crystal, symmetry, theory, CBM effective mass [m_e]
Mg5SeO4, I-4m2, ML-DFT-r2SCAN, 0.3
Li2HfReAg2O6, P2/m, ML-DFT-r2SCAN, 1.1
C13H17FN2O3S, P-1, ML-r2SCAN+rVV10, 8
Rb2MnBrCl5, I4mm, ML-r2SCAN+U+rVV10, 1.3
Tl2SnSb2S6, P-3m1, ML-HSE06 with spin-orbit coupling where it matters, 0.27
Cd2CaMoS6, P1, ML-r2SCAN+U, 1.9
Ag2ZnAuF6, P-1, ML-DFT-r2SCAN, 7
ZnCr4CdSnO10, C2/c, ML-r2SCAN+U, 0.7
Sr3Mg(OK)6Cl2, P-3m1, ML-r2SCAN+rVV10, 0.5
C9H11WO4S, P2_1, ML-r2SCAN+rVV10, 9
Mg4P6N12Ge, I-43m, ML-DFT-r2SCAN, 0.9
Na3GaAl2O6, C2/m, ML-DFT-r2SCAN, 0.4
RbYSiO4, P21/m, ML-DFT-r2SCAN, 0.5
K2LiInBi2, Ibam, ML-r2SCAN+rVV10, 0.4
Cs2AcSbS4, P21, ML-r2SCAN+rVV10, 0.8
OsSeS, P2_13, "ML-r2SCAN+rVV10, without spin-orbit coupling, over all directions", 0.3
Gd2GaSbO7, Imma, ML-DFT-r2SCAN, 0.4
Cs2Sr3Cl8, C2/m, ML-r2SCAN+rVV10, 0.5
AgHg2AlS4, Pmn2_1, "ML-r2SCAN, without spin-orbit coupling, over all directions", 0.17
C4H5N3O2, P2_1/c, ML-r2SCAN+rVV10, 5
Ca2B6O9(OH)4, P2_1, ML-DFT-r2SCAN, 0.6
In8As2Se9, P3, ML-r2SCAN+rVV10, 0.15
Na4Ac4Te4SeO3, R3m, ML-HSE06 with spin-orbit coupling where it matters, 0.5
LiAgS, P-3m1, ML-r2SCAN+rVV10, 0.25
Rb2Cr4GaFeO16, C2/m, ML-r2SCAN+U, 6
CsUTe3P2S6, P6_3/mmc, ML-r2SCAN+rVV10, 4
MnFe2CrO6, P1, ML-r2SCAN+U, 4
PtSi15O32, Cmcm, ML-DFT-r2SCAN, 4
Ag5CuV2O8, P1, "ML-r2SCAN, without spin-orbit coupling, over all directions", 1.5
NaFeTi3O8, Cm, ML-r2SCAN+U, 9
NaNiVO4, R-3, ML-DFT-r2SCAN, 9
C24H16Co4N30, P-1, ML-r2SCAN+rVV10, 15